Machine-learning estimates:

| Crystal | Symmetry | Case | Method | Remark | Result |
|---|---|---|---|---|---|
| MgZn₄S₅ (magnesium zinc sulfide) | No. 82 | S vacancy, Δμ at the growth limit of lowest defect ΔHf | ML-r2SCAN+rVV10 with HSE06 band edges | further charges may be stable | formation energy (EF = Eg/2) 2.2 eV |
| PPbO₄F₆ | No. 5 | - | ML-r2SCAN+rVV10 | - | hole mass 16 m_e |
| non-crystalline Te₀.₆₃La₀.₃₇O₁.₈₁₅ | - | - | ML-r2SCAN+rVV10 | a learned potential made the glass | volumetric mass density 5.6 g/cc |
| Mg7Cd3O10 | P4/mmm | F on O's site | ML-r2SCAN with HSE06 band edges | further charges may be stable | (0/+) donor level above the valence band 2.3 eV |